Estimates for ideal, clean interfaces

{"formula": "Ir(111)/MgO(110) stack", "xc": "surrogate r2SCAN+rVV10", "remark": "this method failed a lab check: a work of adhesion's change between two substrates", "work of separation [J/m²]": 2.16}
{"formula": "LaRh2(111) [Fd-3m] on top of ErMg(111) [Pm-3m]", "xc": "surrogate r2SCAN+rVV10", "work of separation [J/m²]": 3.14}